Learned estimates of DFT results (not calculations).

hexagonal LaMg6N4 in #187 | ML-r²SCAN | width of the hyperbolic region 0.68 eV
monoclinic ScZr2Au6 in #12 | ML-r²SCAN | width of the hyperbolic region 0.00 eV
hexagonal Y3IrPd2Al3 in #189 | ML-r²SCAN | width of the hyperbolic region 0.00 eV
tetragonal SrAuZnGe2 in #119 | ML-r²SCAN | width of the hyperbolic region 0.00 eV
hexagonal FeNb3Te4Si4 in #187 | ML-r²SCAN+rVV10 | width of the hyperbolic region 0.00 eV
orthorhombic Ag2TaNbTe5 in #69 | ML-r²SCAN+rVV10 | width of the hyperbolic region 0.00 eV
tetragonal Co3Ca in #127 | ML-r²SCAN | width of the hyperbolic region 0.00 eV
tetragonal BaCo2Sn2 in #139 | ML-r²SCAN | width of the hyperbolic region 0.00 eV